formula	space group	theory	cohesive energy with spin-orbit coupling [eV/atom]
Cu2Ni3Zn2	P6/mmm, hexagonal	ML-r2SCAN	3.59
Ra2Ti3O8	C2/m, monoclinic	ML-r2SCAN+rVV10	6.42
BiCa2Pt6	C2/m, monoclinic	ML-r2SCAN	4.67
MnCuIrAl	F-43m	ML-r2SCAN	4.81
Ca2Zn4AlGe3	P-4m2	ML-r2SCAN	2.89
Cr2O4SiSn	R-3m, rhombohedral	ML-r2SCAN	5.25
La2PdZn3In4	P-4m2, tetragonal	ML-r2SCAN	3.05
InTaTe2	P-6m2, hexagonal	ML-r2SCAN	3.72
Hf3Cu2Ag	P4mm	ML-r2SCAN	4.86
Ce2Se2ICl	Pmm2, orthorhombic	ML-r2SCAN+rVV10	4.80
ZrHfB4	I-4m2, tetragonal	ML-r2SCAN	7.15
Sc12SnTe20	P4_2/n, tetragonal	ML-r2SCAN+rVV10	4.25
C14H15F6RuO	P-1, triclinic	ML-r2SCAN+rVV10	4.74
Ti2PtAs	P2_1/m, monoclinic	ML-r2SCAN	5.29
BaBe2Sb2	P-3m1	ML-r2SCAN+rVV10	3.50
Hf2Au	I4/mmm, tetragonal	ML-r2SCAN	5.71
CaAgAl3	I4mm	ML-r2SCAN	3.44
DyNbIr6	P4/mmm	ML-r2SCAN	6.74
SnGeTeS	Pbca, orthorhombic	ML-r2SCAN+rVV10	3.33
Ba5Ta4MnPtO18	Pm, monoclinic	ML-r2SCAN	6.44
CuGe12Pt15Rh	P4/mmm, tetragonal	ML-r2SCAN	4.94
NdPtSbO6	P312, trigonal	ML-r2SCAN	5.16
Y8SnBi3Te4	R-3m	ML-r2SCAN+rVV10	4.67
Ba2IrIn6	P-3m1, trigonal	ML-r2SCAN	3.08